crystal, symmetry, theory, result
Hf7Sc2B4C5, P-6m2, "ML-r2SCAN, quasi-harmonic to first order", direction-averaged linear expansion coefficient αL(300 K) computed with the r2SCAN functional 6 ppm/°C
SrIn2Ge2, I4/mmm, ML-r²SCAN, orientation-averaged linear expansion coefficient α(300 K) 19 ppm/°C
TiFeGa2, Cmcm, "ML-r2SCAN, quasi-harmonic to first order", direction-averaged linear expansion coefficient αL(300 K) computed with the r2SCAN functional 13 ppm/°C
Ra6U2Ga4Ni9Ir3, P63/mmc, "ML-r2SCAN, quasi-harmonic to first order", direction-averaged linear expansion coefficient αL(300 K) computed with the r2SCAN functional 13 ppm/°C
Zr3ScHg2Ge2B3, P1, "ML-r2SCAN+rVV10, quasi-harmonic to first order", direction-averaged linear expansion coefficient αL(300 K) computed with the r2SCAN functional 9 ppm/°C
Ni3ZnAuGe5, Immm, "ML-r2SCAN, quasi-harmonic to first order", direction-averaged linear expansion coefficient αL(300 K) computed with the r2SCAN functional 15 ppm/°C
Hf8V3Ta5Sc12, Cmm2, "ML-r2SCAN, quasi-harmonic to first order", direction-averaged linear expansion coefficient αL(300 K) computed with the r2SCAN functional 8 ppm/°C
Zr4Ti7FeCo12, P-3m1, "ML-r2SCAN, quasi-harmonic to first order", direction-averaged linear expansion coefficient αL(300 K) computed with the r2SCAN functional 8 ppm/°C
HfTi2P, Cmmm, ML-r²SCAN, orientation-averaged linear expansion coefficient α(300 K) 7 ppm/°C
Sm4Co7Po6, Aea2, ML-r²SCAN, orientation-averaged linear expansion coefficient α(300 K) 15 ppm/°C
Mg2SiO4, Fd-3m, "ML-r2SCAN, quasi-harmonic to first order", direction-averaged linear expansion coefficient αL(300 K) computed with the r2SCAN functional 7 ppm/°C
Y12Fe3In2, I4/mmm, ML-r²SCAN, orientation-averaged linear expansion coefficient α(300 K) 11 ppm/°C
MgMnWO6, P-1, "ML-r2SCAN, quasi-harmonic to first order", direction-averaged linear expansion coefficient αL(300 K) computed with the r2SCAN functional 7 ppm/°C
Zr3Fe8Ge, R3m, ML-r²SCAN, orientation-averaged linear expansion coefficient α(300 K) 10 ppm/°C
Ca3P2S8, P-3m1, "ML-r2SCAN, quasi-harmonic to first order", direction-averaged linear expansion coefficient αL(300 K) computed with the r2SCAN functional 19 ppm/°C
LiInSeS, I212121, ML-r²SCAN, orientation-averaged linear expansion coefficient α(300 K) 10 ppm/°C
Ba3V3Ni8O19, F222, "ML-r2SCAN, quasi-harmonic to first order", direction-averaged linear expansion coefficient αL(300 K) computed with the r2SCAN functional 9 ppm/°C
FeCoAl4, F222, ML-r²SCAN, orientation-averaged linear expansion coefficient α(300 K) 11 ppm/°C
MoCuO2, P63/mmc, ML-r²SCAN, orientation-averaged linear expansion coefficient α(300 K) 4 ppm/°C
LaB12, Fm-3m, "ML-r2SCAN, quasi-harmonic to first order", direction-averaged linear expansion coefficient αL(300 K) computed with the r2SCAN functional 4 ppm/°C
Cs2KFeF6 double perovskite, -, "ML-r2SCAN, quasi-harmonic to first order", direction-averaged linear expansion coefficient αL(300 K) computed with the r2SCAN functional 28 ppm/°C
Ag9Zn2Si2, I-43m, "ML-r2SCAN, quasi-harmonic to first order", direction-averaged linear expansion coefficient αL(300 K) computed with the r2SCAN functional 22 ppm/°C
Zr3Mo2Pd6, Cmcm, "ML-r2SCAN, quasi-harmonic to first order", direction-averaged linear expansion coefficient αL(300 K) computed with the r2SCAN functional 9 ppm/°C
RaMg2Si2O7, Pnma, "ML-r2SCAN, quasi-harmonic to first order", direction-averaged linear expansion coefficient αL(300 K) computed with the r2SCAN functional 11 ppm/°C
Mn3Zn10, P63/mmc, ML-r²SCAN, orientation-averaged linear expansion coefficient α(300 K) 20 ppm/°C
Ba12NiRu3O28, P1, ML-r²SCAN, orientation-averaged linear expansion coefficient α(300 K) 15 ppm/°C
Ba20Mg3TlIn16, P4/mmm, "ML-r2SCAN, quasi-harmonic to first order", direction-averaged linear expansion coefficient αL(300 K) computed with the r2SCAN functional 20 ppm/°C
Zr12In2SnTe24, P2/c, "ML-r2SCAN, quasi-harmonic to first order", direction-averaged linear expansion coefficient αL(300 K) computed with the r2SCAN functional 15 ppm/°C
CaDyScSe4, P2/m, "ML-r2SCAN, quasi-harmonic to first order", direction-averaged linear expansion coefficient αL(300 K) computed with the r2SCAN functional 12 ppm/°C
ThB2, Cm, ML-r²SCAN, orientation-averaged linear expansion coefficient α(300 K) 6 ppm/°C
Mn3Si2MoAu5, P21/m, "ML-r2SCAN, quasi-harmonic to first order", direction-averaged linear expansion coefficient αL(300 K) computed with the r2SCAN functional 15 ppm/°C
Nb3ZnC, Cmcm, "ML-r2SCAN, quasi-harmonic to first order", direction-averaged linear expansion coefficient αL(300 K) computed with the r2SCAN functional 6 ppm/°C